A fitted model's guesses:

With ML-DFT-r2SCAN, we obtain for Ca in Mo at 600 K a Gibbs free energy of grain boundary segregation of -1.48 eV.
With an ML model of the study of adsorption in HSE06+D4 (starting from r2SCAN's structures), we obtain for the (102) face of Ni₇Au₆Ge₂ (P4/mmm) an E_ads of HCOO (HSE06+D4) of -1.70 eV.
Calculations on BaAg₂GeTeS₃ (P1) with ML-r2SCAN+rVV10 yield a CBM effective mass of 0.36 m_e.
With ML-r2SCAN with HSE06's shift, we obtain for glassy Hf₁₃Ta₉.₄Ti₆.₂Al₃.₉O₆₇.₆ (remark: a learned potential made the glass; this method failed a lab check) an estimated E_Tauc of 4.41 eV.
Calculations on Ni₂GaMg (Fdd2) with ML-r2SCAN, quasi-harmonic to first order yield a r²SCAN orientation-averaged coefficient of linear thermal expansion at 300 K of 15.1 ppm/K.
With an ML model of the study of adsorption in HSE06+D4 (starting from r2SCAN's structures), we obtain for the (11-21) surface of UCoGa (P-62m) an adsorption energy of nitrogen from HSE06 with the D4 dispersion correction of -2.15 eV.
With ML-DFT-r2SCAN, we obtain for MgRhAl3 (Pnma) an estimated E_g of 0.00 eV.
With ML-DFT-r2SCAN, we obtain for KSi₂ (P6₃/mmc) a shear modulus G of 26.8 GPa.